Estimated by a model fitted to DFT

film of cubic NbO (100) on tetragonal Hf5Te4 (110) by ML-predicted r²SCAN+rVV10 → work of interfacial separation 1.84 J/m²
film of D019 Ti3Al (10-10) on monoclinic TaSb2 (20-1) by ML-predicted r²SCAN+rVV10 → work of interfacial separation 2.99 J/m²
film of hexagonal Co (10-11) on orthorhombic SrCaGe (100) by ML-predicted r²SCAN+rVV10 (remark: this method failed a lab check: work of separation) → work of interfacial separation 1.58 J/m²
Im-3m Ta(100) on I4/mmm Ba2ZrS4(001) by ML-predicted r²SCAN+rVV10 (remark: this method failed a lab check: work of separation) → work of interfacial separation 1.45 J/m²